| Crystal | Symmetry | System | Functional | Percentage contribution of tunneling to thermal conductivity |
|---|---|---|---|---|
| CdH2C4 | Cc | at 300 K | ML-r2SCAN meta-GGA | 6.6 |